## As4Li4NaRbSc2 in P63/m
ML-r2SCAN + spin-orbit coupling results
r2SCAN-calculated gap including spin-orbit effects: 1.35 eV

## C11H14Ag2Ga3NSe2 in P-1
ML-r2SCAN + spin-orbit coupling results
r2SCAN-calculated gap including spin-orbit effects: 2.70 eV

## Na2(N3)I in P4/mbm
ML-r2SCAN + spin-orbit coupling results
r2SCAN-calculated gap including spin-orbit effects: 4.38 eV

## NiO13RuS3Sr2 in I4/mmm
ML-r2SCAN + spin-orbit coupling results
r2SCAN-calculated gap including spin-orbit effects: 1.33 eV

## Br2Cs5Cu6Nb3O10 in P-3m1
ML-r2SCAN + spin-orbit coupling results
r2SCAN-calculated gap including spin-orbit effects: 1.25 eV

## Ag2Cs2HfTe4 in C222
ML-r2SCAN + spin-orbit coupling results
r2SCAN-calculated gap including spin-orbit effects: 1.70 eV

## C13H9IAg2O6 in P-1
ML-r2SCAN + spin-orbit coupling results
r2SCAN-calculated gap including spin-orbit effects: 2.56 eV

## CaCd2O6W in I4/m
ML-r2SCAN + spin-orbit coupling results
r2SCAN-calculated gap including spin-orbit effects: 2.91 eV

## CsPtRbS2 in Imm2
ML-r2SCAN + spin-orbit coupling results
r2SCAN-calculated gap including spin-orbit effects: 1.53 eV

## AlCaGaO4 in C2
ML-r2SCAN + spin-orbit coupling results
r2SCAN-calculated gap including spin-orbit effects: 4.23 eV

## NaS4SiY in P21/m
ML-r2SCAN + spin-orbit coupling results
r2SCAN-calculated gap including spin-orbit effects: 2.79 eV

## C7H14Cl2O3 in Pmn21
ML-r2SCAN + spin-orbit coupling results
r2SCAN-calculated gap including spin-orbit effects: 5.28 eV

## AsLiMo2O9 in Pmmn
ML-r2SCAN + spin-orbit coupling results
r2SCAN-calculated gap including spin-orbit effects: 2.85 eV

## CdSi2 in Pa-3
ML-r2SCAN + spin-orbit coupling results
r2SCAN-calculated gap including spin-orbit effects: 0.20 eV

## As2Br12GdTl4Y in P-3m1
ML-r2SCAN + spin-orbit coupling results
r2SCAN-calculated gap including spin-orbit effects: 2.21 eV

## Cl6CsKPb2 in R3
ML-r2SCAN + spin-orbit coupling results
r2SCAN-calculated gap including spin-orbit effects: 2.10 eV